Task: estimate the ML-r2SCAN meta-GGA result for a neutral vacancy on the O sublattice in Sr4CuTi3O12 (Im-3m) (O-rich).
Answer: defect formation enthalpy ΔH_f -0.03 eV